# Estimates from a network trained on simulations for possibly hypothetical materials (not first-principles results)

[ML-r2SCAN shifted to the HSE06 gap] Ra3Sr2CaO6 (space group C2/m): ideal solar cell efficiency for a 0.5 μm thick absorber with direct absorption only = 0.3 %
[ML-r2SCAN shifted to the HSE06 gap] tetragonal Ca3Sn2O7 (space group I4/mmm): ideal solar cell efficiency for a 0.5 μm thick absorber with direct absorption only = 0.0 %
[ML-r2SCAN+rVV10 shifted to the HSE06 gap] orthorhombic Ba3MgAlP7 (space group Pnma): ideal solar cell efficiency for a 0.5 μm thick absorber with direct absorption only = 21.2 %
[ML-r2SCAN shifted to the HSE06 gap] monoclinic RbCd(SON)3 (space group P21/c): ideal solar cell efficiency for a 0.5 μm thick absorber with direct absorption only = 0.0 %
[ML-r2SCAN+U shifted to the HSE06 gap] triclinic Pt2Si4O11 (space group P-1): ideal solar cell efficiency for a 0.5 μm thick absorber with direct absorption only = 1.3 %
[ML-r2SCAN+rVV10 shifted to the HSE06 gap] tetragonal Tm2Tl6CuI13 (space group P42/m): ideal solar cell efficiency for a 0.5 μm thick absorber with direct absorption only = 2.3 %
[ML-r2SCAN shifted to the HSE06 gap with spin–orbit coupling] orthorhombic SrH2 (space group Pnma): ideal solar cell efficiency for a 0.5 μm thick absorber with direct absorption only = 0.0 %
[ML-r2SCAN shifted to the HSE06 gap] Cu2Ga2TeSe3 (space group C2): ideal solar cell efficiency for a 0.5 μm thick absorber with direct absorption only = 30.6 %
[ML-r2SCAN shifted to the HSE06 gap with spin–orbit coupling] rhombohedral PbCd2I6 (space group R-3m): ideal solar cell efficiency for a 0.5 μm thick absorber with direct absorption only = 4.9 %
[ML-r2SCAN shifted to the HSE06 gap] monoclinic K3La(TaO4)2 (space group P21): ideal solar cell efficiency for a 0.5 μm thick absorber with direct absorption only = 0.1 %
[ML-r2SCAN+rVV10 shifted to the HSE06 gap] tetragonal RbBaAgSnSe4 (space group I-4): ideal solar cell efficiency for a 0.5 μm thick absorber with direct absorption only = 10.9 %
[ML-r2SCAN+rVV10 shifted to the HSE06 gap] Rb2SnBrCl5 (space group I4mm): ideal solar cell efficiency for a 0.5 μm thick absorber with direct absorption only = 0.6 %